According to ML-r2SCAN, Cs2Ca3Be3AsF19 (P2_1/m, no. 11) has a hole effective mass of 24.8 m0.
At the ML-r²SCAN+U+rVV10 level, Tl2Mo4IBr14 (R-3) shows a hole effective mass of 5.0 m0.
According to ML-r2SCAN, Cr4Al2O9 (P2_1/c, no. 14) has a hole effective mass of 11.9 m0.
According to ML-r2SCAN, Rb3Mg2CdF9 (P-3m1, no. 164) has a hole effective mass of 5.9 m0.
According to ML-r²SCAN+U+rVV10, RbYTl2Co2Br10 (R32) has a hole effective mass of 3.4 m0.
According to ML-r2SCAN, Na2NiV2O7 (C2/c, no. 15) has a hole effective mass of 6.2 m0.
At the ML-r²SCAN+rVV10 level, Cs10AsH3ClF3 (P-1, no. 2) shows a hole effective mass of 6.1 m0.
At the ML-r2SCAN level, LiCaMgAlS4 (Pc, no. 7) shows a hole effective mass of 2.38 m0.
At the ML-r²SCAN+U+rVV10 level, RbCdVCl6 (C2, no. 5) shows a hole effective mass of 13.8 m0.
According to ML-r²SCAN+rVV10, RbGeCl2Br (Cm, no. 8) has a hole effective mass of 0.172 m0.
According to ML-r²SCAN+rVV10, Ra3Mg2Zr2Ge4Se17 (P-42_1m, no. 113) has a hole effective mass of 2.62 m0.
According to ML-r2SCAN, Ba2CaRe3H27 (P63) has a hole effective mass of 6.2 m0.